Estimates for ideal, clean interfaces

Compound	Method	Remark	Ideal work of separation [J m⁻²]
cubic Nb3Sn (100)/cubic CaO (100) junction	ML-r²SCAN+rVV10	this method failed a lab check: work of separation	1.3
tetragonal HfSiS (001)/cubic K2SnCl6 (100) junction	ML-r²SCAN+rVV10	this method failed a lab check: work of separation	0.2
cubic HfB12 (110)/rhombohedral Ga2O3 (01-12) junction	ML-r²SCAN+rVV10	this method failed a lab check: work of separation	3.1
Pm-3m TmIn3(110) on Fm-3m Na2Te(110)	ML-r²SCAN+rVV10	this method failed a lab check: work of separation	0.7
hexagonal Ti (10-11)/cubic LaN (100) junction	ML-r²SCAN+rVV10	this method failed a lab check: work of separation	2.4
Ba(110) on LiTaO3(11−20) (lithium niobate structure)	ML-r²SCAN+rVV10	this method failed a lab check: a work of adhesion's change between two substrates	1.4
tetragonal Nb5Te4 (100)/cubic La (110) junction	ML-r²SCAN+rVV10	-	1.8
cubic LaRh2 (110)/cubic HfMo2 (110) junction	ML-r²SCAN+rVV10	-	5.1
P-3m1 HfSe2(0001) on P63/mmc Al5C3N(0001)	ML-r²SCAN+rVV10	-	0.4
cubic FeNi3 (111)/orthorhombic Si2N2O (100) junction	ML-r²SCAN+rVV10	this method failed a lab check: work of separation	2.3
cubic CaF2 (111)/rhombohedral KErS2 (0001) junction	ML-r²SCAN+rVV10	-	0.2
cubic Li (110)/cubic ScNiBi (110) junction	ML-r²SCAN+rVV10	this method failed a lab check: work of separation	1.4
Pbcn Rh2S3(001) on R-3m CuGaO2(01-12)	ML-r²SCAN+rVV10	-	0.9
Pnma CaSnO3(010) on Pmc21 AlInN2(100) [wurtzite (11-20)]	ML-r²SCAN+rVV10	-	3.3
cubic HoAs (100)/cubic CuBr (111)A junction	ML-r²SCAN+rVV10	this method failed a lab check: work of separation	0.9
hexagonal AuSn (0001)/cubic Nb3Au (100) junction	ML-r²SCAN+rVV10	-	3.4
I41md NbP(001) on Fm-3m CaTe(100)	ML-r²SCAN+rVV10	this method failed a lab check: work of separation	1.4
hexagonal LaGa2 (10-12)/hexagonal WC (10-10) junction	ML-r²SCAN+rVV10	-	2.7
cubic Th (110)/orthorhombic BaPd (010) junction	ML-r²SCAN+rVV10	-	1.3
trigonal Ni2In3 (10-10)/hexagonal Pt2Ge (10-11) junction	ML-r²SCAN+rVV10	-	2.8
K (110) in contact with C40-type VSi2 (0001)	ML-r²SCAN+rVV10	this method has passed no lab check, and failed one on pairs that react	0.8
orthorhombic VB (010)/trigonal Ni2In3 (01-11) junction	ML-r²SCAN+rVV10	-	3.7
Fm-3m Xe(110) on Pm-3m K3AuO(110)	ML-r²SCAN+rVV10	-	0.1
cubic Ag (111)/cubic TbAs (100) junction	ML-r²SCAN+rVV10	-	1.3
P-6m2 MoP(10-10) on Pmn21 Cu2CdSiSe4(010)	ML-r²SCAN+rVV10	this method failed a lab check: work of separation	0.8
cubic NbO (100)/cubic ScRh3 (100) junction	ML-r²SCAN+rVV10	-	5.1
tetragonal WSi2 (101)/monoclinic MoTe2 (001) junction	ML-r²SCAN+rVV10	-	0.6
tetragonal InGaP2 (100) [zincblende (110)]/orthorhombic Na2PtO2 (001) junction	ML-r²SCAN+rVV10	-	0.5
tetragonal Bi2O2Te (101)/triclinic Bi4O7 (100) junction	ML-r²SCAN+rVV10	-	1
tetragonal BaHBr (001)/cubic BeS (100) junction	ML-r²SCAN+rVV10	-	0.3
Ni(001) on TiO2(100) (rutile structure)	ML-r²SCAN+rVV10	this method failed a lab check: a work of adhesion's change between two substrates	1.5
tetragonal Na2HgO2 (001)/cubic ScPdSb (100) junction	ML-r²SCAN+rVV10	-	0.6